Please note that all values here are machine-learned estimates of the indicated method's results, not actual calculations or measurements. Some random noise has been added.

For a single Be atom replacing Si sitting between the TiCu film and the Si(001) surface (remark: an idealized interface), the ML-predicted r2SCAN best-site segregation energy (interface minus semiconductor interior) is -2.1 eV.
We report the ML-predicted r2SCAN segregation energy (minimum dopant energy over interface sites minus its energy within the semiconductor) for Be occupying one Ge site at an interface site in the Sc (hcp)/Ge(001) stack (remark: an idealized interface) as -1.5 eV.
Note on an interface between Au and SiGe(001) containing a single Sn atom replacing Si (remark: an idealized interface): best-site segregation energy (interface minus semiconductor interior) with ML-predicted r2SCAN is -0.21 eV.
The table lists the ML-predicted r2SCAN segregation energy (negative when the best interface site is more stable than a site inside the semiconductor) for substitutional C at the WB2/Si(111) interface (remark: an idealized interface) as about -0.7 eV.
The ML-predicted r2SCAN data give the segregation energy (energy change on moving the dopant from inside the semiconductor to its most stable interface site) for Sn substituting for Ge at the interface that Ge(001) forms with amorphous Ho0.7Si0.3O1.41N0.16 (remark: an idealized interface; a learned potential made the glass) as 0.0 eV.
Result for the Ru2Si/SiGe(110) heterointerface hosting substitutional C on the Si site (remark: an idealized interface), ML-predicted r2SCAN level, segregation energy (final minus initial energy as the dopant leaves the semiconductor interior for the best interface site): 0.62 eV.
Question: For interstitial Ti at the interface of Ni3Si on Ge(110) (remark: an idealized interface), what is the best-site segregation energy (interface minus semiconductor interior) in ML-predicted r2SCAN? Answer: -2.6 eV.
